Ga2SrSe2S2 [Cccm] / ML-r2SCAN and r2SCAN+rVV10 / electronic dielectric constant 5.30
RaTeO3 [R-3c] / ML-r2SCAN meta-GGA / electronic dielectric constant 4.34
RuP4 [P4_12_12] / ML-HSE06 hybrid DFT / electronic dielectric constant 14.8
C11H12Cl2N2OS [P-1] / ML-r2SCAN and r2SCAN+rVV10 / electronic dielectric constant 3.00